Predictions of a model fitted to DFT for materials that may not exist (not first-principles results)

Crystal  Space group  System  Method  Result
MoGa3  I4/mmm  -  ML-DFT (r2SCAN)  elastic stiffness constant C$_{11}$ 241 GPa
Rb2MgGeO4  Pc  at 300 K  ML-DFT (r2SCAN)  C$_{V}$ per unit volume 1.9 MJ/(m³ K)
Pt$_{3}$Ir$_{6}$CoV$_{5}$Ti  Cmcm, No. 63  -  ML-DFT (r2SCAN)  solar absorptance α$_{s}$ (opaque) 36 %
YGeBi$_{2}$  P4/mmm, No. 123  -  ML-DFT (r2SCAN)  ε″(633 nm) 23
zirconium indium telluride (Zr$_{3}$InTe)  P4/nmm, No. 129  -  ML-DFT (r2SCAN)  net spin moment 0.00 Bohr magnetons per atom
IrTi$_{2}$PrNa$_{2}$Cl$_{14}$  P3m1, No. 156  -  ML-r2SCAN+U+rVV10  mean atomic volume 26 Å³ per atom
YRh8  I4/mmm  -  ML-DFT (r2SCAN)  L* (CIELAB colour) 88
C$_{24}$H$_{10}$Cl$_{4}$N$_{2}$  C2/c, No. 15  -  ML-r2SCAN shifted to the HSE06 gap + SOC  estimated absorption edge offset above E$_{g}$ 0.04 eV